These calculated values have been blurred a little, so none is exact

compound  space group  case  theory  remark  result
C-type Sc2O3  -  complex of nitrogen replacing oxygen and nitrogen replacing oxygen  approximate DFT-HSE06  -  binding energy of the complex for N_O^0 + N_O^+ → (N_O-N_O)^+ (energy released on pairing) 3.15 eV
wurtzite GaN  P63mc  Mg on Ga's site next to interstitial Ga  approximate DFT-HSE06  Mg_Ga–Ga_i(+2) has rearranged away from the named sites  binding energy of the complex for Fermi energy at the valence band edge (energy released on pairing) 3.66 eV
alpha-Al2O3  -  complex of carbon replacing aluminum and hafnium replacing aluminum  approximate DFT-HSE06  C_Al–Hf_Al(-4) can rearrange into a lower defect; C_Al–Hf_Al(-4) has rearranged away from the named sites; the host may rearrange around C_Al–Hf_Al(-4); C_Al–Hf_Al(-4) may not be converged; the host may rearrange around C_Al(-3)  binding energy of the complex for C_Al^3- + Hf_Al^- → (C_Al-Hf_Al)^4- (energy released on pairing) 3.68 eV
diamond-cubic Ge  -  complex of a substitutional indium dopant and a hydrogen interstitial defect  approximate DFT-HSE06  -  binding energy of the complex for neutral defects (energy released on pairing) 1.78 eV